| Crystal | Space group | Theory | Remark | Result |
|---|---|---|---|---|
| CoRbSe3 | Cc | ML-HSE06 | - | predicted band gap 1.42 eV |
| Ca0.5Ba0.5HfO3/KSb0.5Nb0.5O3 heterojunction grown on LaGaO3(001) | - | an ML model of a dielectric-dependent hybrid + SOC | this method failed a lab check | conduction band offset of KNb0.5Sb0.5O3 with respect to Ba0.5Ca0.5HfO3 -1.30 eV |